All results below come from a machine-learned surrogate that estimates what the named method would give; none is a calculation or measurement. Some random noise has been added.

Method: surrogate HSE06; property: binding energy of the complex (neutral pair from neutral constituents, isolated defects minus complex); structure: Bi on As's site next to interstitial Li in zinc-blende AlAs (F-43m); value: about 0.5 eV.
Q: What is the surrogate HSE06 binding energy (positive if they attract) (between neutral defects) for a pair made of an interstitial Cu atom and Cr replacing Si (Cu<sub>i</sub>–Cr<sub>Si</sub>) in alpha-quartz silicon(IV) oxide? A: about 5.6 eV.
For Br on O's site next to Cr on Sn's site in alpha-SnO (P4/nmm), surrogate HSE06 gives the complex binding energy (> 0 is attractive) for neutral defects as 1.7 eV.
For In on B's site next to Zn on B's site in h-BN (P63/mmc), we find the surrogate HSE06 binding energy (positive if they attract) (between neutral defects) to be 1.1 eV.
For the binding energy (positive if they attract) (between neutral defects) of selenium at the sulfur position neighboring vanadium at the molybdenum position in 2H-MoS2 (P6_3/mmc, No. 194), surrogate HSE06 yields -0.1 eV.
At the surrogate HSE06 level, the binding energy (positive if they attract) (between neutral defects) for Bi on Zn's site next to Cl on Se's site in zinc-blende ZnSe (F-43m) is 0.8 eV.
The pair binding energy (isolated defects minus complex) for neutral defects obtained with surrogate HSE06 for the Ru–As complex (Ruᵢ–As(Te)) in ZnTe (F-43m, #216) is 2.22 eV.
Checked the surrogate HSE06 binding energy Eb (neutral defects, energy cost of separating the pair) for an Ag–N defect pair (Agᵢ–N(O)) in monoclinic zirconia (P2₁/c) and got about 3.7 eV.
This section concerns the Sr-Zr pair (Sr_C–Zr_C) in C (Fd-3m), whose binding energy (neutral defects, energy cost of separating the pair) in surrogate HSE06 is 2.0 eV.
In the surrogate HSE06 description of P on the Ti site next to a Sr monovacancy in antiferrodistortive SrTiO$_3$, the binding energy (neutral defects, isolated defects minus complex) is about 3.39 eV.
Property: binding energy (positive if they attract) (between neutral defects); system: the (Zr$_{i}$ + C$_{O}$) complex in rutile GeO$_2$; surrogate HSE06 value: about 3.4 eV.
The surrogate HSE06 E_bind (neutral pair from neutral constituents, positive if bound) for the vacancy–Cr complex (V_Zn–Cr_i) in InGaZnO4 (P2/m, no. 10, ordered alloy) is 7.40 eV.
Turning to hafnium occupying one W site with an adsorbed palladium atom as its nearest neighbour in WSe₂ monolayer, the surrogate HSE06 binding energy (energy released when two neutral defects form a neutral pair) amounts to 2.2 eV.
The complex binding energy (isolated defects minus complex) for neutral defects for a vacancy of Ce next to In on Ce's site in ceria (CeO2) (Fm-3m), according to surrogate HSE06, is about -0.2 eV.
System: Nb<sub>Zn</sub>–O<sub>Se</sub> in zinc-blende ZnSe (F-43m); functional: surrogate HSE06; binding energy (positive if they attract) (between neutral defects): 1.3 eV.
Method: surrogate HSE06; property: binding energy (positive if they attract) (between neutral defects); structure: the V_Sc–Clᵢ center in C-type Sc₂O₃; value: about 4.23 eV.
When the complex formed by a Co interstitial and an O vacancy in A-La2O3 is treated with surrogate HSE06, the binding energy E_b for neutral defects (positive means attraction) is 1.6 eV.
Estimated Eb (neutral pair from neutral constituents, positive means attraction) for Co on Ga's site next to interstitial H in InGaZnO4 (P2/m, an ordered alloy) (surrogate HSE06): about 1.0 eV.
